A fitted model's guesses (not calculations):

ML-r2SCAN+U run on KNi3AlO5 (No. 12) finished: estimated band gap = 3.44 eV
ML-r2SCAN+rVV10 run on fcc silver(100)/α-Cr2O3(01-12) (remark: this method failed a lab check) finished: work of separation = 1.10 J/m²
ML-r²SCAN run on Ba6Nd3Sn7Os3O32 (No. 149) (remark: 4f levels left out) finished: estimated band gap = 1.20 eV
ML-r²SCAN run on Ta3Co7Se2 (No. 71) finished: estimated band gap = 0.00 eV
ML-r2SCAN+rVV10 run on K2UPuO4 (No. 10) finished: plasma frequency = 0.72 eV
ML-r²SCAN run on Pb3Ga4Al6GeO20 (No. 12) finished: estimated band gap = 3.70 eV
ML-HSE run on YCoO3 (No. 44) finished: electronic permittivity = 5.52
an ML model of a learned potential run on amorphous germanium-silicon-tellurium-selenium (25 at.% Ge, 11 at.% Si, 31 at.% Te and 33 at.% Se) finished: density = 4.42 g/cm³
ML-r2SCAN+rVV10 with HSE06 band edges run on P21/c Co2Al9(001) on Ia-3d Y3Al5O12(100) (remark: this method failed a lab check) finished: electron barrier = 1.46 eV
ML-r2SCAN+rVV10 run on cubic strontium oxide (100)/cubic germanium telluride (110) (remark: this method failed a lab check) finished: work of separation = 0.52 J/m²
ML-r2SCAN+rVV10 run on Mg2Ge4Pt2Se9 (No. 187) finished: bulk modulus = 50.7 GPa
ML-DD-RSH-CAM with spin-orbit coupling run on Ba2AgNb3O10 (No. 119) finished: estimated band gap = 3.34 eV